{"compound": "SrSnO3/BiAl0.25Sc0.75O3 on KTaO3(001)", "method": "an ML model of a dielectric-dependent hybrid with spin–orbit coupling", "remark": "this method failed a lab check", "barrier height for electrons going from SrSnO3 to BiAl0.25Sc0.75O3 [eV]": 0.42}
{"compound": "β-AlGaO3/β-(Al0.75Ga0.25)2O3 heterojunction on a (010) β-Ga2O3 substrate", "method": "an ML model of a dielectric-dependent hybrid with spin–orbit coupling", "remark": "this method failed a lab check", "barrier height for electrons going from β-AlGaO3 to β-Al1.5Ga0.5O3 [eV]": 0.38}
{"compound": "β-Al1.5Ga0.5O3/β-Al0.75Ga1.25O3 on β-Al1.25Ga0.75O3(001)", "method": "an ML model of a dielectric-dependent hybrid with spin–orbit coupling", "remark": "this method failed a lab check", "barrier height for electrons going from β-Al1.5Ga0.5O3 to β-Al0.75Ga1.25O3 [eV]": -0.71}
{"compound": "KNb0.75Sb0.25O3/Sr0.5Pb0.5Sn0.75Ge0.25O3 heterojunction on a (001) AgNbO3 substrate", "method": "an ML model of a dielectric-dependent hybrid with spin–orbit coupling", "remark": "this method failed a lab check", "barrier height for electrons going from KNb0.75Sb0.25O3 to Sr0.5Pb0.5Sn0.75Ge0.25O3 [eV]": 0.63}
{"compound": "NaTa0.25Sb0.75O3/Sr0.5Pb0.5Hf0.5Ti0.5O3 heterojunction on a (001) SrTiO3 substrate", "method": "an ML model of a dielectric-dependent hybrid with spin–orbit coupling", "remark": "this method failed a lab check", "barrier height for electrons going from NaTa0.25Sb0.75O3 to Sr0.5Pb0.5Hf0.5Ti0.5O3 [eV]": 0.82}
{"compound": "β-AlGaO3/β-(Al0.75Ga0.25)2O3 heterojunction on a (−201) β-Al1.25Ga0.75O3 substrate", "method": "an ML model of a dielectric-dependent hybrid with spin–orbit coupling", "remark": "this method failed a lab check", "barrier height for electrons going from β-AlGaO3 to β-Al1.5Ga0.5O3 [eV]": 0.41}
{"compound": "SrSnO3/LaYO3 on CaSnO3(001)", "method": "an ML model of a dielectric-dependent hybrid with spin–orbit coupling", "remark": "this method failed a lab check", "barrier height for electrons going from SrSnO3 to LaYO3 [eV]": 3.06}
{"compound": "PbHf0.75Ti0.25O3/barium titanate heterojunction on a (001) PbHf0.75Ti0.25O3 substrate", "method": "an ML model of a dielectric-dependent hybrid with spin–orbit coupling", "remark": "this method failed a lab check", "barrier height for electrons going from PbHf0.75Ti0.25O3 to BaTiO3 [eV]": -0.78}
{"compound": "BaSnO3/Na0.5Ag0.5SbO3 on Ca0.5Pb0.5Zr0.5Ge0.5O3(001)", "method": "an ML model of a dielectric-dependent hybrid with spin–orbit coupling", "remark": "this method failed a lab check", "barrier height for electrons going from BaSnO3 to Na0.5Ag0.5SbO3 [eV]": -1.07}
{"compound": "LaGa0.5Lu0.5O3/LaYO3 on KTaO3(001)", "method": "an ML model of a dielectric-dependent hybrid with spin–orbit coupling", "remark": "this method failed a lab check", "barrier height for electrons going from LaGa0.5Lu0.5O3 to LaYO3 [eV]": 0.14}
{"compound": "lead metastannate/La0.5Y0.5Al0.25Sc0.75O3 heterojunction on a (001) KNbO3 substrate", "method": "an ML model of a dielectric-dependent hybrid with spin–orbit coupling", "remark": "this method failed a lab check", "barrier height for electrons going from PbSnO3 to La0.5Y0.5Al0.25Sc0.75O3 [eV]": 2.72}
{"compound": "barium titanate/KTa0.5Nb0.5O3 heterojunction on a (001) BaSn0.5Ge0.5O3 substrate", "method": "an ML model of a dielectric-dependent hybrid with spin–orbit coupling", "remark": "this method failed a lab check", "barrier height for electrons going from BaTiO3 to KTa0.5Nb0.5O3 [eV]": -0.13}